Estimates for ideal, clean interfaces

When La(111) on MgF2(110) (rutile structure) is calculated with ML-predicted r²SCAN+rVV10 (remark: this method failed a lab check: a work of adhesion's change between two substrates), the interfacial work of separation is 0.77 J/m2. We ran ML-predicted r²SCAN+rVV10 on the tetragonal Pt2Si(112)/cubic K2O(110) interface (remark: this method failed a lab check: work of separation) and found that its interfacial work of separation is 1.51 J/m2. We ran ML-predicted r²SCAN+rVV10 on the tetragonal Ta2Se(001)/hexagonal ZnO(10-10) interface (remark: this method failed a lab check: work of separation) and found that its interfacial work of separation is 0.62 J/m2. When the cubic SrTiO3(100)/trigonal La2O2S(01-11) interface is calculated with ML-predicted r²SCAN+rVV10, the interfacial work of separation is 1.51 J/m2. When the TiSi2(111) (Fddd)/rutile-type CoF2(100) interface is calculated with ML-predicted r²SCAN+rVV10 (remark: this method failed a lab check: work of separation), the interfacial work of separation is 0.52 J/m2. When the tetragonal HgCdTe2(100) [zincblende (110)]/cubic Si(100) interface is calculated with ML-predicted r²SCAN+rVV10, the interfacial work of separation is 1.41 J/m2. When Pnma Ni3B(011) on R-3c Ti2O3(01-12) is calculated with ML-predicted r²SCAN+rVV10, the interfacial work of separation is 2.57 J/m2. When the Ta(110)–C-terminated tungsten carbide-structured WC(0001) interface is calculated with ML-predicted r²SCAN+rVV10 (remark: this method has passed no lab check, and failed one on pairs that react), the interfacial work of separation is 8.33 J/m2. When I41md NbP(101) on Pnma Ni2Si(001) is calculated with ML-predicted r²SCAN+rVV10, the interfacial work of separation is 3.42 J/m2. We ran ML-predicted r²SCAN+rVV10 on the V(110)–O-terminated delafossite-structured PtCoO2(0001) interface (remark: this method has passed no lab check, and failed one on pairs that react) and found that its interfacial work of separation is 6.21 J/m2. We ran ML-predicted r²SCAN+rVV10 on the hexagonal Nb3Se4(10-10)/CsCl-type HoRh(100) interface and found that its interfacial work of separation is 2.44 J/m2. We ran ML-predicted r²SCAN+rVV10 on the tetragonal AgAlS2(101)/orthorhombic FeSe2(101) interface and found that its interfacial work of separation is 0.46 J/m2. We ran ML-predicted r²SCAN+rVV10 on Fm-3m HgPo(110) on C2/m CuAl(11-2) and found that its interfacial work of separation is 1.79 J/m2. When the face-centered cubic Rh(100)/hexagonal ZrNi3(10-10) interface is calculated with ML-predicted r²SCAN+rVV10, the interfacial work of separation is 5.26 J/m2. When the hexagonal YB2(11-20)/oP10-CrB4(101) interface is calculated with ML-predicted r²SCAN+rVV10, the interfacial work of separation is 3.52 J/m2. When the cubic Li2Te(111)/tetragonal SrWO4(112) interface is calculated with ML-predicted r²SCAN+rVV10, the interfacial work of separation is 0.54 J/m2.